Im-3m Na(110) on I4/mmm NbPd3(101) by ML-r2SCAN+rVV10 (remark: this method failed a lab check) => interfacial work of separation 1.72 J/m^2